Surrogate-model predictions

{"formula": "Ti(0001) [P6_3/mmc]/Sr2NBr(10-14) [R-3m]", "xc": "ML-estimated r2SCAN+rVV10", "remark": "this method failed a lab check: work of separation", "work of interfacial separation [J/m^2]": 1.49}
{"formula": "I4/mmm NbPd3(001) on Fm-3m TiN(100)", "xc": "ML-estimated r2SCAN+rVV10", "work of interfacial separation [J/m^2]": 2.43}
{"formula": "Cmcm BaPd(010) on I-4 BAsO4(100)", "xc": "ML-estimated r2SCAN+rVV10", "remark": "this method failed a lab check: work of separation", "work of interfacial separation [J/m^2]": 0.98}
{"formula": "ZnSe(110) [F-43m]/GaP(110) [F-43m]", "xc": "ML-estimated r2SCAN+rVV10", "work of interfacial separation [J/m^2]": 1.56}
{"formula": "V(110) deposited on O-ended PtCoO2(0001)", "xc": "ML-estimated r2SCAN+rVV10", "remark": "this method has passed no lab check, and failed one on pairs that react", "work of separation (WoS) [J/m^2]": 6.21}
{"formula": "YP(100) [Fm-3m]/Pt(111) [Fm-3m]", "xc": "ML-estimated r2SCAN+rVV10", "work of interfacial separation [J/m^2]": 2.82}
{"formula": "Pm-3m Ni3Ge(111) on Fm-3m TiC(100)", "xc": "ML-estimated r2SCAN+rVV10", "work of interfacial separation [J/m^2]": 2.83}
{"formula": "PrOCl(001) [P4/nmm]/LiCl(100) [Fm-3m]", "xc": "ML-estimated r2SCAN+rVV10", "work of interfacial separation [J/m^2]": 0.22}
{"formula": "Ta2GaC(0001) [P6_3/mmc]/Tl2O(0001) [R-3m]", "xc": "ML-estimated r2SCAN+rVV10", "remark": "this method failed a lab check: work of separation", "work of interfacial separation [J/m^2]": 1.47}
{"formula": "MoS2(0001) [P6_3/mmc]/KTbS2(0001) [R-3m]", "xc": "ML-estimated r2SCAN+rVV10", "work of interfacial separation [J/m^2]": 0.25}
{"formula": "NiSi2(111) [Fm-3m]/GeSe(100) [Pnma]", "xc": "ML-estimated r2SCAN+rVV10", "remark": "this method failed a lab check: work of separation", "work of interfacial separation [J/m^2]": 0.68}
{"formula": "I4mm BaSrTi2O6(100) [perovskite (110)] on F-43m BP(110)", "xc": "ML-estimated r2SCAN+rVV10", "work of interfacial separation [J/m^2]": 1.73}
{"formula": "CuI(110) [F-43m]/Ba3MgNb2O9(11-20) [P-3m1]", "xc": "ML-estimated r2SCAN+rVV10", "work of interfacial separation [J/m^2]": 0.64}
{"formula": "TiB2(0001) [P6/mmm]/GdSb(100) [Fm-3m]", "xc": "ML-estimated r2SCAN+rVV10", "work of interfacial separation [J/m^2]": 2.87}
{"formula": "Fm-3m LiCl(100) on I4/mmm Ba2ZnN2(001)", "xc": "ML-estimated r2SCAN+rVV10", "work of interfacial separation [J/m^2]": 0.43}
{"formula": "DyH2(111) [Fm-3m]/NbRh3(110) [Pm-3m]", "xc": "ML-estimated r2SCAN+rVV10", "work of interfacial separation [J/m^2]": 3.06}